Predictions of a model fitted to DFT for real and hypothetical materials

Crystal & Space group & Method & Enthalpy of formation [eV atom⁻¹] \\
\hline
orthorhombic AlGaOSc4 & Cmcm & ML-r²SCAN & -1.2 \\